crystal & functional & unrelaxed interfacial cleavage energy [J/m^2] \\
\hline
monolayer SnSe2 on Sn(100) & ML-r²SCAN+rVV10 & 0.70 \\